Compound & Functional & Remark & Conduction band lineup (insulator measured from the semiconductor) [eV] \\
\hline
amorphous Hf$_{0.7}$La$_{0.3}$O$_{1.59}$N$_{0.18}$/GaN gate stack & ML-r2SCAN with hybrid band edges & a learned potential made the glass; this method failed a lab check & 1.7 \\
amorphous TbYO$_{3}$/4H-SiC gate stack & ML-r2SCAN with hybrid band edges & a learned potential made the glass; this method failed a lab check; 4f levels left out & -0.2 \\
amorphous BeZnO2 on GaN & ML-r2SCAN with hybrid band edges & a learned potential made the glass; this method failed a lab check & 0.8 \\
amorphous Al0.8Ti0.2O1.6 on InP & ML-r2SCAN with hybrid band edges & a learned potential made the glass; this method failed a lab check & 2.3 \\
amorphous Y$_{0.6}$Si$_{0.4}$O$_{1.7}$/SiGe gate stack & ML-r2SCAN with hybrid band edges & a learned potential made the glass; this method failed a lab check & 2.6 \\
amorphous SiN$_{0.19}$O$_{1.71}$/InAlAs$_{2}$ gate stack & ML-r2SCAN with hybrid band edges & a learned potential made the glass; this method failed a lab check & 3.3 \\
amorphous Tm$_{0.8}$Si$_{0.2}$N$_{1.07}$/4H-SiC gate stack & ML-r2SCAN with hybrid band edges & a learned potential made the glass; this method failed a lab check; 4f levels left out & -0.2 \\
amorphous Tm$_{2}$O$_{3}$/Si gate stack & ML-r2SCAN with hybrid band edges & a learned potential made the glass; this method failed a lab check; 4f levels left out & 1.6 \\
amorphous Ta$_{0.7}$Zr$_{0.3}$O$_{2.35}$/InGaAs$_{2}$ gate stack & ML-r2SCAN with hybrid band edges & a learned potential made the glass; this method failed a lab check & 2.1 \\
amorphous Er$_{0.5}$Ca$_{0.5}$O$_{0.91}$N$_{0.23}$/GaN gate stack & ML-r2SCAN with hybrid band edges & a learned potential made the glass; this method failed a lab check; 4f levels left out & 0.8 \\
amorphous Sc$_{2}$Ca$_{2}$O$_{5}$/GaN gate stack & ML-r2SCAN with hybrid band edges & a learned potential made the glass; this method failed a lab check & 1.6 \\
amorphous Y$_{0.9}$Hf$_{0.1}$O$_{1.33}$N$_{0.15}$/1L-WS$_{2}$ gate stack & ML-r2SCAN with hybrid band edges & a learned potential made the glass; this method failed a lab check & 2.9 \\
amorphous Al$_{0.6}$Sr$_{0.4}$O$_{1.3}$/GaSb gate stack & ML-r2SCAN with hybrid band edges & a learned potential made the glass; this method failed a lab check & 2.2 \\
amorphous Ta$_{0.7}$Sr$_{0.3}$O$_{2.05}$/GaN gate stack & ML-r2SCAN with hybrid band edges & a learned potential made the glass; this method failed a lab check & 1.7 \\
amorphous Tm$_{0.8}$Y$_{0.2}$O$_{1.5}$/1L-MoSe$_{2}$ gate stack & ML-r2SCAN with hybrid band edges & a learned potential made the glass; this method failed a lab check; 4f levels left out & 2.9 \\
amorphous Dy0.9Nb0.1O1.6 on Ge & ML-r2SCAN with hybrid band edges & a learned potential made the glass; this method failed a lab check; 4f levels left out & 2.4 \\